Surrogate-model predictions

ML-estimated r2SCAN+rVV10 predicts that the cubic antiperovskite Sr₃BiN(110)/trigonal titanium disulfide (0001) interface has an interface separation energy of 1.16 J/m².
ML-estimated r2SCAN+rVV10 predicts that the cubic lanthanum monoselenide (100)/tetragonal niobium arsenide (101) interface has an interface separation energy of 2.06 J/m².
ML-estimated r2SCAN+rVV10 predicts that the rhombohedral RbNdO₂(0001)/ε-GaSe(0001) interface has an interface separation energy of 0.28 J/m².
ML-estimated r2SCAN+rVV10 gives the indium monoselenide (0001) (P6₃/mmc)/orthorhombic platinum tetrafluoride (010) interface an interface separation energy of 0.39 J/m².
ML-estimated r2SCAN+rVV10 gives the cubic cobalt disilicide (111)/orthorhombic RbO(011) interface (remark: this method failed a lab check: work of separation) an interface separation energy of 0.7 J/m².
ML-estimated r2SCAN+rVV10 predicts that Pnma CaTiO3(010) on I4/mmm Sr3Ti2O7(001) has an interface separation energy of 2.76 J/m².
ML-estimated r2SCAN+rVV10 gives Ir(001) on BaWO4(101) (scheelite structure) (remark: this method failed a lab check: a work of adhesion's change between two substrates) a work of interfacial separation per unit area of 0.81 J/m².
ML-estimated r2SCAN+rVV10 gives the cubic ruthenium aluminide (110)/orthorhombic PtGeSe(100) interface (remark: this method failed a lab check: work of separation) an interface separation energy of 2.43 J/m².
ML-estimated r2SCAN+rVV10 predicts that Pnma CaSnO3(100) on P31c Si3N4(10-10) has an interface separation energy of 3.81 J/m².
ML-estimated r2SCAN+rVV10 gives the chalcopyrite magnesium germanium phosphide (001)/cubic magnesium stannide (111) interface an interface separation energy of 1.18 J/m².
ML-estimated r2SCAN+rVV10 gives the orthorhombic SrSn(111)/orthorhombic BaPd(010) interface an interface separation energy of 0.79 J/m².
ML-estimated r2SCAN+rVV10 predicts that the orthorhombic IrGe(001)/rhombohedral KLaO₂(10-14) interface (remark: this method failed a lab check: work of separation) has an interface separation energy of 1.22 J/m².
ML-estimated r2SCAN+rVV10 predicts that the rutile-type ruthenium dioxide (110)/CsCl-type TiTc(110) interface has an interface separation energy of 4.53 J/m².
ML-estimated r2SCAN+rVV10 gives the cubic V₃Ge(100)/tetragonal Ta₄N₅(001) interface an interface separation energy of 3.39 J/m².
ML-estimated r2SCAN+rVV10 predicts that nickel monoaluminide (110) in contact with wurtzite-type aluminum nitride (11−20) (remark: this method failed its lab check) has a work of interfacial separation per unit area of 1.72 J/m².
ML-estimated r2SCAN+rVV10 predicts that P4/mbm Mo3B2(100) on P63/mmc Mg(10-10) has an interface separation energy of 2.8 J/m².
ML-estimated r2SCAN+rVV10 predicts that the hexagonal hafnium(0001)/tetragonal niobium arsenide (001) interface has an interface separation energy of 4.48 J/m².
ML-estimated r2SCAN+rVV10 gives I4/mcm Ta2Si(112) on P3121 GaPO4(0001) (remark: this method failed a lab check: work of separation) an interface separation energy of 3.25 J/m².
ML-estimated r2SCAN+rVV10 gives the cubic barium zirconate (100)/tetragonal copper cadmium germanium selenide (001) interface an interface separation energy of 0.85 J/m².
ML-estimated r2SCAN+rVV10 predicts that scandium(0001) in contact with rock salt-type zirconium carbide (110) (remark: this method has passed no lab check, and failed one on pairs that react) has a work of interfacial separation per unit area of 4.24 J/m².
ML-estimated r2SCAN+rVV10 gives P4/nmm SnO(001) on R-3m Bi2Te3(0001) an interface separation energy of 0.26 J/m².
ML-estimated r2SCAN+rVV10 predicts that the hexagonal vanadium aluminum carbide (10-10)/zinc-blende silver iodide (110) interface (remark: this method failed a lab check: work of separation) has an interface separation energy of 0.65 J/m².
ML-estimated r2SCAN+rVV10 gives the tetragonal tin dioxide (100)/tetragonal strontium hydride bromide (001) interface an interface separation energy of 0.33 J/m².
ML-estimated r2SCAN+rVV10 predicts that the cubic ScPt₃(110)/tetragonal FeNi(001) interface has an interface separation energy of 4.36 J/m².